Mg6Sc4Ni5Ru10 (R-3m)
functional: ML-r²SCAN
absorption cross section per particle volume (C_abs/V) for a small sphere immersed in water, 400 to 700 nm: 14.0 μm²/μm³

Zr6TcBi2 (P-62m)
functional: ML-r²SCAN
absorption cross section per particle volume (C_abs/V) for a small sphere immersed in water, 400 to 700 nm: 13.3 μm²/μm³

CoSi3 (Cmcm)
functional: ML-r²SCAN
absorption cross section per particle volume (C_abs/V) for a small sphere immersed in water, 400 to 700 nm: 8.82 μm²/μm³

SrSc2Ga4 (Immm)
functional: ML-r²SCAN
absorption cross section per particle volume (C_abs/V) for a small sphere immersed in water, 400 to 700 nm: 18.5 μm²/μm³

Ru2MoBi (Fm-3m)
functional: ML-r²SCAN
absorption cross section per particle volume (C_abs/V) for a small sphere immersed in water, 400 to 700 nm: 7.18 μm²/μm³

SrAs4Si2 (Cmmm)
functional: ML-r²SCAN
absorption cross section per particle volume (C_abs/V) for a small sphere immersed in water, 400 to 700 nm: 10.3 μm²/μm³

YRhGaAl4 (P4/mmm)
functional: ML-r²SCAN
absorption cross section per particle volume (C_abs/V) for a small sphere immersed in water, 400 to 700 nm: 14.1 μm²/μm³

MnZn2 (P63/mmc)
functional: ML-r²SCAN
absorption cross section per particle volume (C_abs/V) for a small sphere immersed in water, 400 to 700 nm: 14.7 μm²/μm³

Ca5Au2In (I4/mcm)
functional: ML-r²SCAN
absorption cross section per particle volume (C_abs/V) for a small sphere immersed in water, 400 to 700 nm: 42.7 μm²/μm³

ScNbW2 (Fm-3m)
functional: ML-r²SCAN
absorption cross section per particle volume (C_abs/V) for a small sphere immersed in water, 400 to 700 nm: 13.0 μm²/μm³

Y3Mg4ScCoCu2Ag2 (P2/m)
functional: ML-r²SCAN
absorption cross section per particle volume (C_abs/V) for a small sphere immersed in water, 400 to 700 nm: 23.9 μm²/μm³

Ca3Zn2Ag (P4/mmm)
functional: ML-r²SCAN
absorption cross section per particle volume (C_abs/V) for a small sphere immersed in water, 400 to 700 nm: 37.6 μm²/μm³

Ta2AlGaGe6W2 (Amm2)
functional: ML-r²SCAN
absorption cross section per particle volume (C_abs/V) for a small sphere immersed in water, 400 to 700 nm: 7.07 μm²/μm³

Ti5CO2N2 (R-3m)
functional: ML-r²SCAN
absorption cross section per particle volume (C_abs/V) for a small sphere immersed in water, 400 to 700 nm: 42.2 μm²/μm³

Ba3Zn2P2As2 (P6_3/mmc)
functional: ML-r2SCAN+rVV10
absorption cross section per particle volume (C_abs/V) for a small sphere immersed in water, 400 to 700 nm: 7.12 μm²/μm³

Ca2Pt4AlAs3 (P-4m2)
functional: ML-r²SCAN
absorption cross section per particle volume (C_abs/V) for a small sphere immersed in water, 400 to 700 nm: 23.3 μm²/μm³

BaAg6Sc (R-3m)
functional: ML-r²SCAN
absorption cross section per particle volume (C_abs/V) for a small sphere immersed in water, 400 to 700 nm: 28.4 μm²/μm³

Y4Hf3Zn9Ga6Ag (Cmmm)
functional: ML-r²SCAN
absorption cross section per particle volume (C_abs/V) for a small sphere immersed in water, 400 to 700 nm: 14.1 μm²/μm³

Zr2Ag3Ga (P6_3/mmc)
functional: ML-r²SCAN
absorption cross section per particle volume (C_abs/V) for a small sphere immersed in water, 400 to 700 nm: 19.7 μm²/μm³

HfAg6Ga5 (P-42m)
functional: ML-r²SCAN
absorption cross section per particle volume (C_abs/V) for a small sphere immersed in water, 400 to 700 nm: 12.9 μm²/μm³

La5Nb5Al15Ir (Immm)
functional: ML-r²SCAN
absorption cross section per particle volume (C_abs/V) for a small sphere immersed in water, 400 to 700 nm: 14.0 μm²/μm³

Mg4Ni2GaGe4 (P42mc)
functional: ML-r²SCAN
absorption cross section per particle volume (C_abs/V) for a small sphere immersed in water, 400 to 700 nm: 13.8 μm²/μm³

SrTi4Ge2 (P42/mnm)
functional: ML-r²SCAN
absorption cross section per particle volume (C_abs/V) for a small sphere immersed in water, 400 to 700 nm: 15.4 μm²/μm³

La5Ce4Ga20SnPd8 (R3m)
functional: ML-r²SCAN
absorption cross section per particle volume (C_abs/V) for a small sphere immersed in water, 400 to 700 nm: 14.7 μm²/μm³

Pt3BAs (C2/m)
functional: ML-r²SCAN
absorption cross section per particle volume (C_abs/V) for a small sphere immersed in water, 400 to 700 nm: 14.3 μm²/μm³

Y2CuIn (Amm2)
functional: ML-r²SCAN
absorption cross section per particle volume (C_abs/V) for a small sphere immersed in water, 400 to 700 nm: 26.5 μm²/μm³

Ba2YPd2 (Immm)
functional: ML-r²SCAN
absorption cross section per particle volume (C_abs/V) for a small sphere immersed in water, 400 to 700 nm: 23.3 μm²/μm³

MgCr2FePd3Au9 (P31m)
functional: ML-r²SCAN
absorption cross section per particle volume (C_abs/V) for a small sphere immersed in water, 400 to 700 nm: 18.7 μm²/μm³

Sr3Rh4Pt4 (Immm)
functional: ML-r²SCAN
absorption cross section per particle volume (C_abs/V) for a small sphere immersed in water, 400 to 700 nm: 17.6 μm²/μm³

BaPt4Ga2 (P4_2/mnm)
functional: ML-r²SCAN
absorption cross section per particle volume (C_abs/V) for a small sphere immersed in water, 400 to 700 nm: 14.5 μm²/μm³

Pd2Ga (P-62m)
functional: ML-r²SCAN
absorption cross section per particle volume (C_abs/V) for a small sphere immersed in water, 400 to 700 nm: 17.3 μm²/μm³

Hf20Ti9Nb3 (P-1)
functional: ML-r²SCAN
absorption cross section per particle volume (C_abs/V) for a small sphere immersed in water, 400 to 700 nm: 13.4 μm²/μm³